A fitted model's guesses.

Sr$_{6}$Hf$_{2}$Nb$_{4}$Zn (Amm2), (110) facet by ML-DFT (r2SCAN) => specific surface energy 0.57 J m⁻²
Sr$_{2}$ZnPdO$_{5}$ (Cmc2$_{1}$), Al-on-Zn substitution ($\mathrm{Al_{Zn}}$) by ML-hybrid DFT (HSE06) (remark: further charges may be stable) => charge-state transition level (+/0) referenced to the VBM 1.45 eV
SiO$_{2}$(001) [P4$_{1}$2$_{1}$2] on a MgF$_{2}$(100) [P4$_{2}$/mnm] substrate by ML-r2SCAN+rVV10 with HSE06 band edges => VBO (SiO$_{2}$ relative to MgF$_{2}$) 1.71 eV
Sb$_{2}$Te$_{2}$S (R$\bar{3}$m) by ML-r2SCAN+D4 => estimated band gap E$_{g}$ 0.33 eV
MgIrAlB (I4/mcm) by ML-DFT (r2SCAN) => ħω_p 4.53 eV
single-layer SnS$_{2}$ in contact with Au(110) by ML-r2SCAN+rVV10 with HSE06 band edges (remark: this method failed a lab check) => E$_{c}$ − E$_{F}$ at the interface 0.16 eV
interface of SrSnO$_{3}$ with Ag$_{0.5}$K$_{0.5}$TaO$_{3}$, pseudomorphic on BaTiO$_{3}$(001) by an ML model of a dielectric-dependent hybrid + SOC (remark: this method failed a lab check) => VBO (SrSnO$_{3}$ relative to K$_{0.5}$Ag$_{0.5}$TaO$_{3}$) -0.79 eV
interface of YIn$_{0.75}$Al$_{0.25}$O$_{3}$ with KTaO$_{3}$, pseudomorphic on KTaO$_{3}$(001) by an ML model of a dielectric-dependent hybrid + SOC (remark: this method failed a lab check) => CBO (KTaO$_{3}$ relative to YAl$_{0.25}$In$_{0.75}$O$_{3}$) -1.58 eV
Zn4HgCd11Te16 (I-42m) by ML-HSEsol => formation energy per atom -0.52 eV per atom
Mg$_{16}$ZrSn$_{15}$P$_{32}$ (I$\bar{4}$) by ML-DFT (r2SCAN) => electronic dielectric constant 8.1
amorphous Al$_{0.79}$Ca$_{0.13}$Si$_{0.08}$O$_{0.898}$N$_{0.385}$ by ML-r2SCAN with HSE06's shift (remark: a learned potential made the glass; this method failed a lab check) => estimated Tauc gap 4.69 eV
V$_{6}$IrAu (Pm$\bar{3}$) by ML-DFT (r2SCAN) => bulk modulus B 218 GPa
TiB (Fm-3m), (110) surface by an ML model of the study of adsorption in HSE06 (starting from r2SCAN's structures) => adsorption energy E$_{ads}$ of CO calculated with the HSE06 hybrid functional -2.90 eV
low cordierite Mg$_{2}$Al$_{4}$Si$_{5}$O$_{18}$, Be-on-Al substitution ($\mathrm{Be_{Al}}$) by ML-hybrid DFT (HSE06) (remark: further charges may be stable) => charge-state transition level (0/-) referenced to the VBM 1.12 eV
Ba6SrIr (C2/c) by ML-DFT (r2SCAN) => ħω_p 1.37 eV
amorphous Si74Y26 oxynitride with 11% N by ML-r2SCAN with HSE06's shift (remark: a learned potential made the glass; this method failed a lab check) => estimated Tauc gap 5.71 eV
amorphous Ge$_{24}$As$_{29}$Se$_{34}$Te$_{13}$ by ML-r2SCAN+D3 (remark: a learned potential made the glass) => estimated band gap E$_{g}$ excluding band-tail states 1.32 eV
YAg$_{3}$Ge$_{2}$O$_{7}$ (P6$_{3}$/m) by ML-DFT (r2SCAN) => ion-clamped dielectric constant (r²SCAN) 3.94
La$_{7}$Zn$_{3}$SiSnAu$_{9}$ (P$\bar{6}$m2) by ML-DFT (r2SCAN) => G-modulus 23.7 GPa
ThSnNTeAt (P4/nmm), (118) facet by ML-DFT (r2SCAN) => specific surface energy 0.35 J m⁻²
VCrGe$_{2}$ (Cmmm), (110) facet by ML-RPBE => DFT (RPBE) adsorption energy for H* -0.15 eV
interface of Ga$_{0.5}$In$_{0.5}$P with Cd$_{0.8125}$Hg$_{0.1875}$S, pseudomorphic on InP(001) by ML-HSE06 + SOC (remark: this method failed a lab check) => CBO (Hg$_{0.1875}$Cd$_{0.8125}$S relative to In$_{0.5}$Ga$_{0.5}$P) -0.59 eV
Li6LaHoAs4 (P3), at 300 K by ML-DFT (r2SCAN) => κ$_{L}$ (isotopically pure) 2.19 W m⁻¹ K⁻¹
K$_{10}$Pd$_{3}$Pt$_{2}$S$_{10}$ (Cmc2$_{1}$) by ML-DFT (r2SCAN) => G-modulus 13.0 GPa